Surrogate-model predictions.

Sn3P [Cmcm]; ML-DFT (r2SCAN); incompressibility: 53 GPa
AlTaBr8 [C2/c], (100)-oriented surface; ML-r²SCAN+rVV10; E_vac − E_VBM: 7.17 eV
Sr2YHO3 [P4/nmm], H vacancy; ML-r²SCAN with HSE06 band edges (remark: further charges may be stable); E(+/0) - E_VBM: 3.37 eV
TiCu on GaP(110); ML-DFT (r2SCAN); interface energy: -0.46 J/m²
Na2Tc4O9 [C2/c], (112)-oriented surface; ML-DFT (r2SCAN); E_vac − E_VBM: 4.59 eV
amorphous Co45B24Ga9Ni22; ML-DFT (r2SCAN) (remark: a learned potential made the glass); mass density ρ_m: 8.19 g/cm^3
KEuBr4 [P2/c]; ML-r²SCAN+rVV10; hole effective mass: 4.0 m0
Ca6CO8 [Fm-3m], O interstitial (O_i); ML-r²SCAN with HSE06 band edges (remark: further charges may be stable); E(0/−) - E_VBM: 2.71 eV
AgGd2SbO6 [R3]; ML-DFT (r2SCAN); m_e*: 0.46 m0
Ba3RaSr2Be2O8 [Pmm2], (100)-oriented surface, from the bulk band edges; ML-hybrid DFT (HSE06); E_vac − E_VBM: 4.29 eV
Cu3ZnK4Se12 [P4/mmm]; ML-r²SCAN+U; predicted electronic band gap: 0.00 eV
HoSb2Cu9 [R-3m], (01-12)-oriented surface; ML-DFT (r2SCAN); E_vac − E_F: 4.27 eV
NaBiSeS [R3m]; ML-hybrid DFT (HSE06); predicted electronic band gap: 1.88 eV
LaAl2Ge2 [I4/mmm], interchange of one Al atom and one Ge atom, charge: 0; ML-DFT (r2SCAN); energy cost of swapping two nearby atoms: 1.00 eV
C5H6N2NiO6 [P-1]; ML-hybrid DFT (HSE06); predicted electronic band gap: 4.10 eV
Hg2Ca2O7 [Fd-3m]; ML-DFT (r2SCAN); incompressibility: 111 GPa
amorphous SiO2/HfO2 stack with an oxide layer whose cations are 50% cerium and 50% indium; ML-DFT (r2SCAN) (remark: a learned potential made the glass; this method failed a lab check; the HfO2 is largely crystalline); ΔV_T: -0.341 V
BaCu6Ge2S8 [Pbcm]; ML-evGW0; predicted electronic band gap: 1.81 eV
TlPbOI [Im-3], at T = 300 K; ML-DFT (r2SCAN); lattice thermal conductivity κ_pure of isotopically pure material: 0.73 W m⁻¹ K⁻¹
Ti2TcO6 [P-31m]; ML-DFT (r2SCAN); hole effective mass: 2.49 m0
amorphous Cu49Ta32Ti19 oxide; ML-r²SCAN+rVV10 (remark: a learned potential made the glass); mass density ρ_m: 6.43 g/cm^3
FeAs3O9 [Cc]; ML-r²SCAN+U (remark: without LO-TO splitting); ω_max(Γ): 1003 cm^-1
amorphous Nb62Zr25Hf13; ML-DFT (r2SCAN) (remark: a learned potential made the glass); mass density ρ_m: 8.49 g/cm^3
C6H3N5 [I4/mmm]; ML-r²SCAN+rVV10; m_e*: 4.5 m0